Properties predicted by machine learning for real and hypothetical materials (not calculations)

AlSiTe3 [P-31m], (0001) surface / ML-r2SCAN+D4 / E_vac − E_VBM 5.59 eV
InLu3O6 [Cmc21], (110) surface / ML-r2SCAN / E_vac − E_VBM 5.74 eV
Al2BeSe4 [Pnma], (101) surface / ML-r2SCAN+U / E_vac − E_VBM 6.02 eV
ScY3Te6 [I41/amd], (001) surface / ML-r2SCAN / E_vac − E_VBM 5.28 eV
Pb4Sn2SbLuO13 [C2], (001) surface / ML-r2SCAN / E_vac − E_VBM 5.44 eV
In5As3Se3 [Pmm2], (001) surface / ML-r2SCAN / E_vac − E_VBM 5.70 eV
lithium indium sulfide (LiInS2) [R-3m], (11-26) surface / ML-r2SCAN+rVV10 / E_vac − E_VBM 6.04 eV
Ag2GeSe2O [Cmc21], (100) surface / ML-r2SCAN+rVV10 / E_vac − E_VBM 5.60 eV